amorphous Si0.8Hf0.2O1.45N0.36 on a 4H-SiC substrate by ML-r2SCAN with hybrid band edges (remark: a learned potential made the glass; this method failed a lab check) → conduction band offset of Si0.8Hf0.2O1.45N0.36 with respect to 4H-SiC 2.14 eV
amorphous Mg0.9P0.1O1.15 on InAlAs2 by ML-r2SCAN with hybrid band edges (remark: a learned potential made the glass; this method failed a lab check) → conduction band offset of Mg0.9P0.1O1.15 with respect to InAlAs2 1.66 eV
amorphous Nb0.6Si0.4O2.3 on a GaAs substrate by ML-r2SCAN with hybrid band edges (remark: a learned potential made the glass; this method failed a lab check) → conduction band offset of Nb0.6Si0.4O2.3 with respect to GaAs 0.88 eV
amorphous Al0.8Ba0.2O0.85N0.37 on a 3C-SiC substrate by ML-r2SCAN with hybrid band edges (remark: a learned potential made the glass; this method failed a lab check) → conduction band offset of Al0.8Ba0.2O0.85N0.37 with respect to 3C-SiC 2.19 eV
amorphous Sc0.9Sr0.1O1.45 on an InAlAs2 substrate by ML-r2SCAN with hybrid band edges (remark: a learned potential made the glass; this method failed a lab check) → conduction band offset of Sc0.9Sr0.1O1.45 with respect to InAlAs2 1.83 eV
amorphous Be0.6Zr0.4O1.4 on Ge7Sn by ML-r2SCAN with hybrid band edges (remark: a learned potential made the glass; this method failed a lab check) → conduction band offset of Be0.6Zr0.4O1.4 with respect to Ge7Sn 3.20 eV
amorphous ZrO1.22P0.52 on a GaN substrate by ML-r2SCAN with hybrid band edges (remark: a learned potential made the glass; this method failed a lab check) → conduction band offset of Zr1O1.22P0.52 with respect to GaN 0.67 eV
amorphous TbScO3 on 4H-SiC by ML-r2SCAN with hybrid band edges (remark: a learned potential made the glass; this method failed a lab check; 4f levels left out) → conduction band offset of TbScO3 with respect to 4H-SiC 0.21 eV
amorphous Al0.9Ta0.1O1.16N0.29 on a 4H-SiC substrate by ML-r2SCAN with hybrid band edges (remark: a learned potential made the glass; this method failed a lab check) → conduction band offset of Al0.9Ta0.1O1.16N0.29 with respect to 4H-SiC 0.78 eV
amorphous Nb0.9Nd0.1O2.4 on a Si substrate by ML-r2SCAN with hybrid band edges (remark: a learned potential made the glass; this method failed a lab check; 4f levels left out) → conduction band offset of Nb0.9Nd0.1O2.4 with respect to Si 0.29 eV
amorphous B0.7Ga0.3O1.29N0.14 on SiGe by ML-r2SCAN with hybrid band edges (remark: a learned potential made the glass; this method failed a lab check) → conduction band offset of B0.7Ga0.3O1.29N0.14 with respect to SiGe 2.27 eV
amorphous Ge0.8Sc0.2O1.9 on SiGe by ML-r2SCAN with hybrid band edges (remark: a learned potential made the glass; this method failed a lab check) → conduction band offset of Ge0.8Sc0.2O1.9 with respect to SiGe 0.96 eV
amorphous Hf0.8Pr0.2O1.9 on a 3C-SiC substrate by ML-r2SCAN with hybrid band edges (remark: a learned potential made the glass; this method failed a lab check; 4f levels left out) → conduction band offset of Hf0.8Pr0.2O1.9 with respect to 3C-SiC 2.62 eV
amorphous Ga0.9Hf0.1O1.13N0.28 on a GaN substrate by ML-r2SCAN with hybrid band edges (remark: a learned potential made the glass; this method failed a lab check) → conduction band offset of Ga0.9Hf0.1O1.13N0.28 with respect to GaN 0.35 eV
amorphous Si0.6Al0.4O0.72N0.72 on a GaN substrate by ML-r2SCAN with hybrid band edges (remark: a learned potential made the glass; this method failed a lab check) → conduction band offset of Si0.6Al0.4O0.72N0.72 with respect to GaN 2.70 eV
amorphous Lu0.7Sc0.3O1.5 on a 4H-SiC substrate by ML-r2SCAN with hybrid band edges (remark: a learned potential made the glass; this method failed a lab check) → conduction band offset of Lu0.7Sc0.3O1.5 with respect to 4H-SiC 0.21 eV